- melt-quenched amorphous Ca<sub>0.44</sub>Si<sub>0.39</sub>Zn<sub>0.17</sub>O<sub>1.39</sub>: ML-r2SCAN+rVV10 (remark: a learned potential made the glass) formation energy -2.98 eV/atom
- a-Fe<sub>0.5</sub>Ta<sub>0.18</sub>Zr<sub>0.1</sub>B<sub>0.22</sub>: ML-DFT (r2SCAN) (remark: a learned potential made the glass) formation energy -0.03 eV/atom
- melt-quenched amorphous Al<sub>0.69</sub>Hf<sub>0.31</sub>O<sub>1.66</sub>: ML-r2SCAN+rVV10 (remark: a learned potential made the glass) formation energy -3.40 eV/atom
- amorphous W36B43Co21: ML-DFT (r2SCAN) (remark: a learned potential made the glass) formation energy 0.00 eV/atom
- melt-quenched amorphous Sn<sub>0.63</sub>Zn<sub>0.26</sub>Ga<sub>0.11</sub>O<sub>1.69</sub>: ML-r2SCAN+rVV10 (remark: a learned potential made the glass) formation energy -1.74 eV/atom
- a-Zr<sub>0.83</sub>B<sub>0.17</sub>: ML-DFT (r2SCAN) (remark: a learned potential made the glass) formation energy -0.05 eV/atom
- melt-quenched amorphous Si<sub>0.45</sub>P<sub>0.28</sub>K<sub>0.27</sub>O<sub>1.74</sub>: ML-r2SCAN+rVV10 (remark: a learned potential made the glass) formation energy -2.67 eV/atom
- amorphous Nb13Sn12Te75: ML-r2SCAN+rVV10 (remark: a learned potential made the glass) formation energy -0.08 eV/atom
- melt-quenched amorphous W<sub>0.11</sub>In<sub>0.08</sub>Te<sub>0.81</sub>: ML-r2SCAN+rVV10 (remark: a learned potential made the glass) formation energy -0.03 eV/atom
- melt-quenched amorphous Zr<sub>0.81</sub>Lu<sub>0.19</sub>O<sub>1.91</sub>: ML-r2SCAN+rVV10 (remark: a learned potential made the glass) formation energy -3.71 eV/atom
- melt-quenched amorphous Ge<sub>0.09</sub>S<sub>0.91</sub>: ML-r2SCAN+rVV10 (remark: a learned potential made the glass) formation energy -0.02 eV/atom
- melt-quenched amorphous Sn<sub>0.72</sub>Si<sub>0.19</sub>Nb<sub>0.09</sub>O<sub>2.04</sub>: ML-r2SCAN+rVV10 (remark: a learned potential made the glass) formation energy -2.03 eV/atom
- melt-quenched amorphous aluminum silicon barium strontium oxynitride (Si/(Al+Si+Ba+Sr) = 0.29, Ba/(Al+Si+Ba+Sr) = 0.27, Sr/(Al+Si+Ba+Sr) = 0.11, N/(N+O) = 0.44): ML-r2SCAN+rVV10 (remark: a learned potential made the glass) formation energy -2.30 eV/atom
- melt-quenched amorphous Ti<sub>0.8</sub>Hf<sub>0.2</sub>O<sub>2</sub>: ML-r2SCAN+rVV10 (remark: a learned potential made the glass) formation energy -3.39 eV/atom
- amorphous Si84Al16 oxynitride with 54% N: ML-r2SCAN+rVV10 (remark: a learned potential made the glass) formation energy -1.88 eV/atom
- a-Co<sub>0.47</sub>Ti<sub>0.16</sub>B<sub>0.37</sub>: ML-DFT (r2SCAN) (remark: a learned potential made the glass) formation energy -0.23 eV/atom
- melt-quenched amorphous Ag<sub>0.14</sub>In<sub>0.09</sub>As<sub>0.03</sub>Se<sub>0.74</sub>: ML-r2SCAN+rVV10 (remark: a learned potential made the glass) formation energy -0.06 eV/atom
- melt-quenched amorphous silicon yttrium oxynitride (Y/(Si+Y) = 0.1, N/(N+O) = 0.43): ML-r2SCAN+rVV10 (remark: a learned potential made the glass) formation energy -2.14 eV/atom
- melt-quenched amorphous Zn<sub>0.43</sub>Ge<sub>0.34</sub>Te<sub>0.07</sub>Se<sub>0.16</sub>: ML-r2SCAN+rVV10 (remark: a learned potential made the glass) formation energy -0.17 eV/atom
- a-Fe<sub>0.58</sub>Co<sub>0.2</sub>W<sub>0.07</sub>P<sub>0.15</sub>: ML-DFT (r2SCAN) (remark: a learned potential made the glass) formation energy -0.02 eV/atom
- amorphous Cu40Al38Ti22 oxide: ML-r2SCAN+rVV10 (remark: a learned potential made the glass) formation energy -2.60 eV/atom
- a-Fe<sub>0.57</sub>Ti<sub>0.17</sub>B<sub>0.26</sub>: ML-DFT (r2SCAN) (remark: a learned potential made the glass) formation energy -0.10 eV/atom
- melt-quenched amorphous Hf<sub>0.74</sub>B<sub>0.12</sub>N<sub>0.14</sub> (2.483 g/cm3): ML-r2SCAN+rVV10 (remark: a learned potential made the glass) formation energy -0.39 eV/atom
- melt-quenched amorphous silicon boron oxynitride (B/(Si+B) = 0.11, N/(N+O) = 0.26): ML-r2SCAN+rVV10 (remark: a learned potential made the glass) formation energy -2.34 eV/atom